At the ML-HSE06 level, tetragonal Cs$_4$PoS (space group #123) shows an ε$_∞$ of 3.5.
At the ML-r²SCAN+rVV10 level, amorphous SiAlO$_x$N$_y$ (Si:Al = 96:4, O:N = 7:93) (remark: a learned potential made the glass) shows an energy of formation from the elements of -1.2 eV atom⁻¹.
At the ML-r²SCAN level, amorphous Al$_{0.38}$Y$_{0.33}$Hf$_{0.29}$O$_{1.645}$ (remark: a learned potential made the glass) shows an ε(0) of 15.
According to ML-r²SCAN+U, triclinic PrY$_2$BeFe$_4$S$_3$O$_{10}$ (space group #2) has a ΔE$_f$ of -2.3 eV atom⁻¹.
At the ML-r²SCAN level, amorphous SiO2/HfO2 with an oxide layer of 50% Tb and 50% Sr (remark: a learned potential made the glass; this method failed a lab check; the HfO2 is largely crystalline) shows a change in threshold voltage of -0.84 V.
According to ML-r²SCAN+rVV10, amorphous SiSrAlO$_x$N$_y$ (Si:Sr:Al = 43:40:17, O:N = 61:39) (remark: a learned potential made the glass) has an E of 92 GPa.
According to ML-r²SCAN, cubic MnAl$_3$Cr$_3$N$_8$ (space group #215) has a ΔE$_f$ of -0.9 eV atom⁻¹.
At the ML-r²SCAN level, a-ZrO$_2$ with an AuPt overlayer (remark: a learned potential made the glass) shows a work of separation W$_{sep}$ without relaxation of 1.0 J m-2.
According to ML-r²SCAN+rVV10, tetragonal LiBaCuSnS$_4$ (space group #82) (temperature: 300) has a r2SCAN-BTE orientationally averaged lattice thermal conductivity at 300 K in the isotopically pure limit of 1.9 W/m-K.
At the ML-r²SCAN+U level, tetragonal Be$_{19}$FeO$_{20}$ (space group #115) (remark: without LO-TO splitting) shows an ω$_{max}$(Γ) of 982 cm⁻¹.
According to ML-r²SCAN+rVV10, bilayer Td-OsSe2 (remark: this method failed a lab check) has a separation energy per unit area of 0.44 J m-2.
According to ML-r²SCAN+rVV10 with HSE06 band edges, the HfSiS–MoSSe monolayer (S side down) interface (remark: this method failed a lab check) has an electron Schottky barrier of 0.5 eV.